Approximate values from a learned model for possibly hypothetical materials.

## tetragonal Ga1 Re15 Ta18 Zn2 (P4/mmm)
ML-r²SCAN+rVV10 results
shear modulus: 135 GPa

## Ti6ZnGa6NiRh8 (P3m1)
ML-r2SCAN results
shear modulus: 67 GPa

## rhombohedral Mn1 O6 W1 Zn2 (R3)
ML-r²SCAN+U results
shear modulus: 53 GPa

## tetragonal Ba6 Cu1 Mg2 Nb1 Pd6 (P4/mmm)
ML-PBEsol results
shear modulus: 15.3 GPa

## Tm2Ag2GeSe6 (P21/c)
ML-r²SCAN+rVV10 results
shear modulus: 20.3 GPa

## orthorhombic Ga2 Mg1 O4 (Imma)
ML-r²SCAN+rVV10 results
shear modulus: 103 GPa

## Y2Au3Zn (P3m1)
ML-r2SCAN results
shear modulus: 26.1 GPa

## orthorhombic Hf2 Pd1 Pt3 (Pmc2<sub>1</sub>)
ML-r2SCAN results
shear modulus: 67 GPa